tetragonal CaHCl(001) deposited on monoclinic Ba<sub>2</sub>ZnO<sub>3</sub>(001) | ML-r2SCAN+rVV10 with HSE06 band edges | conduction band step from Ba<sub>2</sub>ZnO<sub>3</sub> to CaHCl: -0.13 eV
monoclinic YNbO<sub>4</sub>(22-1) deposited on monoclinic TaON(11-1) | ML-r2SCAN+rVV10 with HSE06 band edges | conduction band step from TaON to YNbO<sub>4</sub>: 0.63 eV
tetragonal BaWO<sub>4</sub>(001) deposited on kesterite Cu<sub>2</sub>ZnSnS<sub>4</sub>(100) | ML-r2SCAN+rVV10 with HSE06 band edges | conduction band step from Cu<sub>2</sub>ZnSnS<sub>4</sub> to BaWO<sub>4</sub>: 2.22 eV
tetragonal SrMoO<sub>4</sub>(101) deposited on cubic SrTe(100) | ML-r2SCAN+rVV10 with HSE06 band edges | conduction band step from SrTe to SrMoO<sub>4</sub>: -0.64 eV
rock-salt MgO(100) deposited on SrHfN<sub>2</sub>(001) (P4/nmm) | ML-r2SCAN+rVV10 with HSE06 band edges | conduction band step from SrHfN<sub>2</sub> to MgO: 2.17 eV
Fm-3m NaCl(100) on Pm-3m SrTiO3(110), fit 2 | ML-r2SCAN+rVV10 with HSE06 band edges | conduction band step from SrTiO<sub>3</sub> to NaCl: 2.57 eV
CsCl-type TlCl(110) deposited on orthorhombic Na<sub>2</sub>PtO<sub>2</sub>(001) | ML-r2SCAN+rVV10 with HSE06 band edges | conduction band step from Na<sub>2</sub>PtO<sub>2</sub> to TlCl: -2.28 eV
I4/mmm Bi2O2Se(112) on Pm-3m BaSnO3(110) | ML-r2SCAN+rVV10 with HSE06 band edges | conduction band step from BaSnO<sub>3</sub> to Bi<sub>2</sub>O<sub>2</sub>Se: 0.24 eV
P21/c Bi2O3(10-1) on P3221 SiO2(10-10) | ML-r2SCAN+rVV10 with HSE06 band edges | conduction band step from SiO<sub>2</sub> to Bi<sub>2</sub>O<sub>3</sub>: -2.15 eV
cubic AlP(110) deposited on rhombohedral SrCN<sub>2</sub>(01-12) | ML-r2SCAN+rVV10 with HSE06 band edges | conduction band step from SrCN<sub>2</sub> to AlP: -0.45 eV
zinc-blende ZnTe(110) deposited on orthorhombic BaCeO<sub>3</sub>(010) | ML-r2SCAN+rVV10 with HSE06 band edges | conduction band step from BaCeO<sub>3</sub> to ZnTe: -0.04 eV
SiO<sub>2</sub>(100) (I-42d) deposited on CsCl-type TlCl(110) | ML-r2SCAN+rVV10 with HSE06 band edges | conduction band step from TlCl to SiO<sub>2</sub>: 2.60 eV
rhombohedral TlBiTe<sub>2</sub>(0001) deposited on monoclinic Gd<sub>3</sub>BiO<sub>3</sub>(100) | ML-r2SCAN+rVV10 with HSE06 band edges (remark: 4f levels left out) | conduction band step from Gd<sub>3</sub>BiO<sub>3</sub> to TlBiTe<sub>2</sub>: -1.66 eV
Fm-3m Li2Se(111) on Pm-3m BaSnO3(100), fit 3 | ML-r2SCAN+rVV10 with HSE06 band edges | conduction band step from BaSnO<sub>3</sub> to Li<sub>2</sub>Se: 2.73 eV
Fm-3m SrCl2(111) on R-3m Ba3V2O8(01-12) | ML-r2SCAN+rVV10 with HSE06 band edges | conduction band step from Ba<sub>3</sub>V<sub>2</sub>O<sub>8</sub> to SrCl<sub>2</sub>: 1.29 eV
C2/m Al2O3(100) on P63/mmc MoTe2(0001) | ML-r2SCAN+rVV10 with HSE06 band edges | conduction band step from MoTe<sub>2</sub> to Al<sub>2</sub>O<sub>3</sub>: 2.63 eV
monoclinic MgGeO<sub>3</sub>(11-1) deposited on hexagonal CdS(11-20) | ML-r2SCAN+rVV10 with HSE06 band edges | conduction band step from CdS to MgGeO<sub>3</sub>: 0.89 eV
cubic LiI(110) deposited on hexagonal K<sub>3</sub>Sb(10-11), coincidence cell 2 | ML-r2SCAN+rVV10 with HSE06 band edges | conduction band step from K<sub>3</sub>Sb to LiI: 1.10 eV
Fm-3m PbTe(110) on R-3c AlF3(10-14) | ML-r2SCAN+rVV10 with HSE06 band edges | conduction band step from AlF<sub>3</sub> to PbTe: -3.11 eV
P63mc ZnS(10-10) [4H polytype] on Pm-3m CsPbCl3(100) | ML-r2SCAN+rVV10 with HSE06 band edges | conduction band step from CsPbCl<sub>3</sub> to ZnS: 1.03 eV
Fm-3m KBr(100) on F-43m InP(100) | ML-r2SCAN+rVV10 with HSE06 band edges | conduction band step from InP to KBr: 1.70 eV
C2/c Bi2Se3O10(11-1) on P63mc BeO(11-20) | ML-r2SCAN+rVV10 with HSE06 band edges | conduction band step from BeO to Bi<sub>2</sub>Se<sub>3</sub>O<sub>10</sub>: -4.54 eV
tetragonal Cu<sub>2</sub>ZnSiTe<sub>4</sub>(001) deposited on β-BaO<sub>2</sub>H<sub>2</sub>(001) | ML-r2SCAN+rVV10 with HSE06 band edges | conduction band step from BaO<sub>2</sub>H<sub>2</sub> to Cu<sub>2</sub>ZnSiTe<sub>4</sub>: -2.79 eV
rhombohedral RbDyS<sub>2</sub>(11-20) deposited on rhombohedral Bi<sub>2</sub>Te<sub>3</sub>(0001) | ML-r2SCAN+rVV10 with HSE06 band edges (remark: 4f levels left out) | conduction band step from Bi<sub>2</sub>Te<sub>3</sub> to RbDyS<sub>2</sub>: 2.74 eV
rhombohedral MgTiO<sub>3</sub>(10-14) deposited on cubic CdSe(110) | ML-r2SCAN+rVV10 with HSE06 band edges | conduction band step from CdSe to MgTiO<sub>3</sub>: 1.42 eV
trigonal BaZnO<sub>2</sub>(01-12) deposited on orthorhombic Ag<sub>2</sub>GeO<sub>3</sub>(001) | ML-r2SCAN+rVV10 with HSE06 band edges | conduction band step from Ag<sub>2</sub>GeO<sub>3</sub> to BaZnO<sub>2</sub>: 2.22 eV
I4/mcm KInTe2(211) on P63mc AlN(11-20) | ML-r2SCAN+rVV10 with HSE06 band edges | conduction band step from AlN to KInTe<sub>2</sub>: -2.70 eV
cubic Hg<sub>3</sub>S<sub>2</sub>Cl<sub>2</sub>(100) deposited on NaCl-type NaH(100) | ML-r2SCAN+rVV10 with HSE06 band edges | conduction band step from NaH to Hg<sub>3</sub>S<sub>2</sub>Cl<sub>2</sub>: -2.67 eV
orthorhombic MoO<sub>3</sub>(100) deposited on tetragonal SnO<sub>2</sub>(110) | ML-r2SCAN+rVV10 with HSE06 band edges | conduction band step from SnO<sub>2</sub> to MoO<sub>3</sub>: -0.44 eV
orthorhombic K<sub>2</sub>PtS<sub>2</sub>(011) deposited on orthorhombic SiS<sub>2</sub>(100) | ML-r2SCAN+rVV10 with HSE06 band edges | conduction band step from SiS<sub>2</sub> to K<sub>2</sub>PtS<sub>2</sub>: 1.46 eV
C2/m Ga2O3(100) on Pn-3m Cu2O(111) | ML-r2SCAN+rVV10 with HSE06 band edges | conduction band step from Cu<sub>2</sub>O to Ga<sub>2</sub>O<sub>3</sub>: -0.48 eV
trigonal CaI<sub>2</sub>(0001) deposited on zinc-blende BeTe(100) | ML-r2SCAN+rVV10 with HSE06 band edges | conduction band step from BeTe to CaI<sub>2</sub>: -0.47 eV